Machine-learning estimates, not calculations

cubic SrTe(100)/cubic Ca₃SnO(110) junction by ML-estimated r2SCAN+rVV10 -> work of separation 0.6 J m-2
tetragonal CoSn₂(100)/body-centered cubic Ta(111) junction by ML-estimated r2SCAN+rVV10 -> work of separation 3.7 J m-2
P-3m1 SiTe2(0001) on P6322 Ni3N(0001) by ML-estimated r2SCAN+rVV10 -> work of separation 2.6 J m-2
P6/mmm SrPd5(10-10) on P63/mmc Zr(0001) by ML-estimated r2SCAN+rVV10 -> work of separation 4.8 J m-2
cubic YPd₃(100)/B1 ThSe(100) junction by ML-estimated r2SCAN+rVV10 -> work of separation 2.8 J m-2
R-3m Ba2PCl(0001) on P4mm BaTiO3(210) by ML-estimated r2SCAN+rVV10 -> work of separation 0.7 J m-2
rhombohedral ZnTiO₃(0001)/trigonal CaMg₂As₂(0001) junction by ML-estimated r2SCAN+rVV10 -> work of separation 1.5 J m-2
cubic CoSi₂(110)/bixbyite Ho₂O₃(110) junction by ML-estimated r2SCAN+rVV10 (remark: this method failed a lab check: work of separation) -> work of separation 1.7 J m-2
P4/mmm MnPd(001) on Cmc21 Si2N2O(110) by ML-estimated r2SCAN+rVV10 (remark: this method failed a lab check: work of separation) -> work of separation 2.1 J m-2
tetragonal K₂PtCl₄(001)/ferroelectric orthorhombic HfO₂(100) junction by ML-estimated r2SCAN+rVV10 -> work of separation 0.3 J m-2
P-3m1 TiTe2(0001) on Pm-3m ScRh3(111) by ML-estimated r2SCAN+rVV10 -> work of separation 1.8 J m-2
bct In(101)/hexagonal SrCuAs(0001) junction by ML-estimated r2SCAN+rVV10 (remark: this method failed a lab check: work of separation) -> work of separation 1.2 J m-2
Pm-3m LaPb3(110) on P4/mmm CuAu(001) by ML-estimated r2SCAN+rVV10 -> work of separation 2.3 J m-2
hexagonal LaGa₂(0001)/cubic SrSe(100) junction by ML-estimated r2SCAN+rVV10 (remark: this method failed a lab check: work of separation) -> work of separation 0.8 J m-2
tetragonal Si₃Ge(110) [diamond structure (100)]/orthorhombic CaZrO₃(100) junction by ML-estimated r2SCAN+rVV10 -> work of separation 1.3 J m-2
NiAs-type RhTe(10-11)/A-Nd₂O₃(01-11) junction by ML-estimated r2SCAN+rVV10 (remark: this method failed a lab check: work of separation) -> work of separation 1.2 J m-2
hexagonal ZrNi₃(0001)/cubic Mg₂Sn(111) junction by ML-estimated r2SCAN+rVV10 (remark: this method failed a lab check: work of separation) -> work of separation 2.2 J m-2
Fm-3m K2SnCl6(111) on Fm-3m Tl2PtCl6(111) by ML-estimated r2SCAN+rVV10 -> work of separation 0.3 J m-2
tetragonal CuAl₂(211)/cubic TiW(110) [bcc (110)] junction by ML-estimated r2SCAN+rVV10 -> work of separation 3.7 J m-2
Pmmn RuB2(001) on Pm-3m LiTl(111) by ML-estimated r2SCAN+rVV10 -> work of separation 2.4 J m-2
tetragonal TaP(103)/tetragonal Ti₂N(111) junction by ML-estimated r2SCAN+rVV10 -> work of separation 3.6 J m-2
cubic BeSe(110)/cubic LaP(100) junction by ML-estimated r2SCAN+rVV10 -> work of separation 0.4 J m-2
hexagonal Ti₂GaC(0001)/cubic SrTiO₃(100) junction by ML-estimated r2SCAN+rVV10 (remark: this method failed a lab check: work of separation) -> work of separation 3.3 J m-2
hexagonal YGa₂(10-11)/cubic TmMg(100) junction by ML-estimated r2SCAN+rVV10 -> work of separation 2.4 J m-2